ML estimates for materials that may not exist.

LuTlTe$_{2}$ (R$\bar{3}$m, #166), N$_{\mathrm{Te}}$ defect, growth conditions giving the lowest defect formation energy by ML-r2SCAN+rVV10 with HSE06 band edges (remark: further charges may be stable) → energy of defect formation with the Fermi level at the gap centre 0.85 eV
Mn$_{4}$TiSc$_{2}$B$_{6}$ (P321, #150) by ML-DFT-r2SCAN → Drude plasma frequency 1.87 eV
Lu2Nb3N (P4/nmm), neutral N vacancy, N-rich by ML-DFT-r2SCAN → energy of formation 4.03 eV
SnPrLi (P6$_{3}$mc, #186) by ML-DFT-HSE06 (remark: 4f levels left out) → predicted energy gap 0.00 eV
amorphous tantalum silicon oxide (Ta$_{0.66}$Si$_{0.34}$O$_{2.33}$) by ML-r2SCAN with HSE06's shift (remark: a learned potential made the glass; this method failed a lab check) → predicted Tauc band gap 4.92 eV
InLuTeO$_{6}$ (C2/c, #15) by ML-DFT-r2SCAN → m$_{h}$* 6.2 m0
Zn$_{4}$W$_{11}$ (P$\bar{1}$, #2), (1$\bar{1}$0) surface plane by ML-DFT-r2SCAN → work function Φ 4.56 eV
Fe$_{2}$ScGe (I4/mmm, #139) by ML-DFT-r2SCAN → predicted energy gap 0.00 eV